Machine-learning estimates, not calculations

Pnma Cr3C2(001) on Pm-3m BaZrO3(110)
functional: ML-estimated r²SCAN+rVV10
remark: this method failed a lab check: work of separation
ideal work of separation: 1.8 J/m²

SmRh(110) (Pm-3m)/CuI(110) (F-43m) interface
functional: ML-estimated r²SCAN+rVV10
remark: this method failed a lab check: work of separation
ideal work of separation: 1.4 J/m²

Fm-3m TbAs(100) on P-3m1 BaMg2Sb2(0001)
functional: ML-estimated r²SCAN+rVV10
remark: this method failed a lab check: work of separation
ideal work of separation: 0.84 J/m²

MoSi2(001) (I4/mmm)/HgPo(110) (Fm-3m) interface
functional: ML-estimated r²SCAN+rVV10
ideal work of separation: 1.54 J/m²

Mo2C(010) (Pbcn)/InN(10-10) (P63mc) interface
functional: ML-estimated r²SCAN+rVV10
remark: this method failed a lab check: work of separation
ideal work of separation: 3.01 J/m²

AgMg(110) on top of BeO(11−20)
functional: ML-estimated r²SCAN+rVV10
remark: this method failed a lab check: a work of adhesion's change between two substrates
ideal work of separation: 0.53 J/m²

Os(10-11) (P63/mmc)/Cu2ZnSnS4(100) (I-4) interface
functional: ML-estimated r²SCAN+rVV10
remark: this method failed a lab check: work of separation
ideal work of separation: 2.55 J/m²

Cmcm TiSi2(021) on Pnnm Zr2Se(100)
functional: ML-estimated r²SCAN+rVV10
ideal work of separation: 2.39 J/m²

P6/mmm NdGa2(10-11) on P-3m1 La2O2S(0001)
functional: ML-estimated r²SCAN+rVV10
remark: this method failed a lab check: work of separation
ideal work of separation: 1.13 J/m²

Fd-3m LaRh2(111) on I4/mcm Pt3Ge(211)
functional: ML-estimated r²SCAN+rVV10
ideal work of separation: 3.57 J/m²

CoSi2(111) (Fm-3m)/FePt(100) (P4/mmm) interface
functional: ML-estimated r²SCAN+rVV10
ideal work of separation: 3.91 J/m²

RhSi(100) (P213)/CuAl2(101) (I4/mcm) interface
functional: ML-estimated r²SCAN+rVV10
ideal work of separation: 2.77 J/m²

I4/mcm W5Si3(110) on Pm-3n V3Sb(110)
functional: ML-estimated r²SCAN+rVV10
ideal work of separation: 5.67 J/m²

Pm-3m TbMg(110) on Pm-3m LaMg(110)
functional: ML-estimated r²SCAN+rVV10
ideal work of separation: 1.78 J/m²

Nb3Al2C(100) (P4132)/CaO2(001) (I4/mmm) interface
functional: ML-estimated r²SCAN+rVV10
remark: this method failed a lab check: work of separation
ideal work of separation: 7.82 J/m²

Sn(110) (I41/amd)/HfTe2(0001) (P-3m1) interface
functional: ML-estimated r²SCAN+rVV10
ideal work of separation: 0.38 J/m²